Neural-network predictions:

Calculations on an In0.0625Al0.9375P/In0.1875Ga0.8125As heterostructure on GaAs(001) with ML-HSE06 + spin-orbit coupling (remark: this method failed a lab check) yield an E_v(In0.0625Al0.9375P) - E_v(In0.1875Ga0.8125As) of -1.0 eV.